Please note that all values here are machine-learned estimates of the indicated method's results, not actual calculations or measurements. Some random noise has been added.

Result for the TiN (001)/TaN (110) (rock salt type) stack with 1.2e15 Zr atoms per square centimetre between the layers (remark: this method has passed no lab check, and failed one on pairs that react), ML-r²SCAN+rVV10 level, relaxed work of separation: 2.26 J m⁻².
The work of separation (relaxed, with the impurity staying on whichever surface gives the lower energy) that ML-r²SCAN+rVV10 assigns to the NiAl (110)/rhombohedral oxyfluoride-structured YOF (0001) stack with an amount of Cr equivalent to 0.25 ML between the layers (remark: this method failed a lab check: a work of adhesion's change between two substrates) is about 0.68 J m⁻².
Here the work of separation (relaxed separated slabs minus the joined interface, per unit area, with the impurity on its preferred side) for an interface holding 0.21 ML of N between Ir (111) and K2NiF4-structured Sr$_2$TiO$_4$ (001) (remark: this method failed a lab check: a work of adhesion's change between two substrates) is given by ML-r²SCAN+rVV10 as about 0.88 J m⁻².
With the ML-r²SCAN+rVV10 functional, the film-substrate work of separation (including relaxation, with the impurity remaining on the surface where it is more stable) for Pd (001) on Al$_2$O$_3$ (11-20) (corundum type) with Ti impurities at 4.2e14 cm⁻² where the two meet (remark: this method failed a lab check: a work of adhesion's change between two substrates) works out to 1.5 J m⁻².
For Ta-ended 211 MAX-structured Ta$_2$AlC (0001) covered first with 10.2 atoms of Cr per square nanometre and then with TiN (001) (remark: this method has passed no lab check, and failed one on pairs that react), we find the ML-r²SCAN+rVV10 separation energy per unit area (after relaxation, impurity kept on the side that minimizes the energy) to be 3.6 J m⁻².
Estimated relaxed film-substrate work of separation for the Bi (0001)/C49-structured HfSi$_2$ (111) stack with 1.4e15 atoms/cm² of F between the layers (remark: this method has passed no lab check, and failed one on pairs that react) (ML-r²SCAN+rVV10): about 0.8 J m⁻².
For the Al$_3$Sc (111)/rutile-structured MgF$_2$ (110) boundary decorated with S at a dose of 9.3e14 cm^-2 (remark: not checked against measurements), ML-r²SCAN gives the work of separation after relaxation as about 0.4 J m⁻².
